Output of a DFT surrogate for known or invented materials (not simulated directly):

crystal  functional  free energy of segregation to grain boundaries [eV]
Hg in Co at 550 K  ML-r2SCAN meta-GGA  -0.72
Ga dissolved in Cu at 650 K  ML-r2SCAN meta-GGA  -0.23
O dissolved in Al at 900 K  ML-r2SCAN meta-GGA  -0.29
O dissolved in W at 650 K  ML-r2SCAN meta-GGA  -3.15
Na in Au at 600 K  ML-r2SCAN meta-GGA  -0.24
Au dissolved in Ti at 550 K  ML-r2SCAN meta-GGA  -0.34
Ga dissolved in Ag at 900 K  ML-r2SCAN meta-GGA  -0.20
Mn in Au at 550 K  ML-r2SCAN meta-GGA  -0.05
Hg in Au at 600 K  ML-r2SCAN meta-GGA  -0.26
C dissolved in Pd at 750 K  ML-r2SCAN meta-GGA  -0.22
H dissolved in Pt at 650 K  ML-r2SCAN meta-GGA  -0.13
As dissolved in Al at 500 K  ML-r2SCAN meta-GGA  -0.49
Au dissolved in Cu at 800 K  ML-r2SCAN meta-GGA  -0.32
N dissolved in Rh at 500 K  ML-r2SCAN meta-GGA  -0.93
tellurium in hexagonal close-packed cobalt at 900 K  ML-r2SCAN meta-GGA  -0.75
Br dissolved in Rh at 700 K  ML-r2SCAN meta-GGA  -1.38
Mn dissolved in Co at 750 K  ML-r2SCAN meta-GGA  -0.25
Se in Mo at 650 K  ML-r2SCAN meta-GGA  -1.46
Au dissolved in Al at 400 K  ML-r2SCAN meta-GGA  -0.47
H dissolved in Ni at 400 K  ML-r2SCAN meta-GGA  -0.32
Au dissolved in Cu at 550 K  ML-r2SCAN meta-GGA  -0.33
I dissolved in Au at 550 K  ML-r2SCAN meta-GGA  -0.71
Pt in Al at 800 K  ML-r2SCAN meta-GGA  -0.56
F dissolved in Mo at 400 K  ML-r2SCAN meta-GGA  -2.68
Zr dissolved in Ta at 600 K  ML-r2SCAN meta-GGA  -0.53
Pd dissolved in Ti at 400 K  ML-r2SCAN meta-GGA  -0.33
Be in Ni at 650 K  ML-r2SCAN meta-GGA  -0.38
K in Pd at 800 K  ML-r2SCAN meta-GGA  -0.92
Nb in Al at 450 K  ML-r2SCAN meta-GGA  -0.39
Ba dissolved in Al at 850 K  ML-r2SCAN meta-GGA  -2.20
Au dissolved in Pd at 500 K  ML-r2SCAN meta-GGA  -0.17